Surrogate-model predictions

At the surrogate HSE06 level, the first-neighbour pair formed by the Zn vacancy and the Te-on-O substitution in wurtzite ZnO shows a binding energy (positive if they attract) (Te_O(0) + v_Zn(0) → Te_O–v_Zn(0)) of 3.75 eV. According to surrogate HSE06, the Sn vacancy with one Ni atom in an interstitial position as its nearest neighbour in cassiterite (SnO2) has an energy lowering upon pairing, v_Sn(-1) + Ni_i(+1) → v_Sn–Ni_i(0) of 4.25 eV. At the ML-HSE level, Be incorporated on the B sublattice paired with interstitial vanadium in cubic BAs [F-43m] shows a binding energy (positive if they attract) (Fermi level at the conduction band's bottom) of 0.38 eV. According to surrogate HSE06, Al at a Hf site paired with I on the O site in m-HfO2 has a Fermi-level-dependent binding energy at the host's own trapped hole's level of 3.16 eV. At the estimated HSE06 level, a complex of interstitial Cu and an extra, interstitial H atom in diamond cubic Si shows an energy released by the reaction Cu_i(+1) + H_i(-1) → Cu_i–H_i(0) of 1.29 eV. At the estimated HSE06 level, the O_N-Cu_i complex in wurtzite GaN [P63mc] shows a binding energy evaluated at mid-gap of -0.47 eV. At the ML-HSE06 level, a nearest-neighbor pair of a Cu interstitial and interstitial Be in α-Al2O3 shows a binding energy for Be_i(0) + Cu_i(-1) → Be_i–Cu_i(-1) of 1.05 eV. At the estimated HSE06 level, the Al_O-Zr_La pair in rhombohedral perovskite LaAlO3 shows a charge-conserving binding energy for Al_O(+3) + Zr_La(+1) → Al_O–Zr_La(+4) of 0.6 eV. According to ML-HSE06, Al on Zr's site next to Mn on Zr's site in monoclinic ZrO2 has an energy lowering upon pairing, Al_Zr(-1) + Mn_Zr(-2) → Al_Zr–Mn_Zr(-3) of -0.2 eV. At the ML-HSE06 level, a complex of Li on the In site and a N_i interstitial in zinc-blende InP shows a binding energy when E_F lies at the valence band's top of 1.6 eV. According to estimated HSE06, an extra Ni atom between lattice sites directly beside a single Y atom replacing Ge in alpha-quartz GeO2 [P3121] has a binding energy for Y_Ge(0) + Ni_i(+2) → Y_Ge–Ni_i(+2) of 1.12 eV. At the ML-estimated HSE06 level, a La atom occupying a Si site beside a Fe_Si substitution in sinoite (Si2N2O) shows a binding energy, neutral complex from neutral partners of 0.94 eV. At the ML-HSE06 level, a complex of a nickel atom occupying an aluminum site and an extra, interstitial oxygen atom in wurtzite AlN [P63mc] shows a pair binding energy at total charge -3 of -0.55 eV. According to estimated HSE06, the B_C substitutional defect next to the Zn-on-C substitution in diamond has a complex binding energy, B_C(-1) + Zn_C(+1) + h⁺ → B_C–Zn_C(+1) of 2.53 eV. According to surrogate HSE06, Sb on Ga's site next to Sn on Ga's site in zinc-blende GaAs has a binding energy (positive if they attract) (between neutral defects) of -0.35 eV. According to ML-estimated HSE06, the complex formed by vanadium in an interstitial position and Nb incorporated on the In sublattice in bixbyite In2O3 [Ia-3] has a binding energy (Fermi level at the host's own trapped hole's level, isolated defects minus complex) of -1.7 eV.